Machine-learning estimates, not calculations

Formula, Case, Method, "Binding energy ((Sc_{B}–W_{B}) (q = -2) formed from Sc_{B} (q = -1) + W_{B} (q = -1), energy released on pairing) [eV]"
hexagonal BN, W_{B}-Sc_{B} complex, estimated HSE, 0.8